| Compound | Space group | Case | Functional | Remark | Result |
|---|---|---|---|---|---|
| InxAl1−xP (x = 0.875)/InxAl1−xAs (x = 0.0625) heterojunction, (001) orientation, at the in-plane lattice constant of In0.25Al0.75As | - | - | ML-HSE06 + spin-orbit coupling | this method failed a lab check | conduction band offset (In0.0625Al0.9375As relative to In0.875Al0.125P) 0.20 eV |
| trigonal CaCd2As2(10-11) slab | P-3m1 | from the bulk band edges | ML-HSE06 | - | ionization energy 4.09 eV |
| triclinic Rb3NpSc4GaS11 | P-1 | - | ML-HSE06 with spin-orbit coupling where it matters | - | CBM effective mass 6.7 m_e |
| bcc molybdenum | - | manganese dissolved at low concentration | ML-r²SCAN | - | solution energy E_sol (elemental solute reference) 0.24 eV |
| Ta2SiSe2 | P21/m | (10-1) surface | ML-r²SCAN | - | γ_surf 0.26 J/m^2 |
| HfO2(001) (Pbca) on an orthorhombic SiSe2(110) substrate | - | - | ML-r2SCAN+rVV10 with HSE06 band edges | - | valence band offset (HfO2 relative to SiSe2) -2.05 eV |
| tetragonal Ca2Al10ZnAg4 | P4mm | - | ML-PBEsol | - | resistivity ρ at 300 K 12.8 μΩ·cm |
| tetragonal La4YMg(001) slab | P4/mmm | - | ML-RPBE | - | energy of hydrogen adsorption with the revised Perdew–Burke–Ernzerhof (RPBE) functional -0.63 eV |